Estimates, from a fitted model

# ML-estimated thermal conductivity λ [W/(m K)]
Pd1.12Co0.98Sb0.225In0.675 | 16.6
AgYBr4 [I41/a] | 0.52
Sm0.01Y0.99P | 6.1
Ba1 Ga2 S7 Sc2 Si2 | 1.32
As1 Fe1 Zn1 | 6.5
SiCd2 | 7.4
MgSbNi | 59
Nb2SAl0.2Ir0.8 | 3.07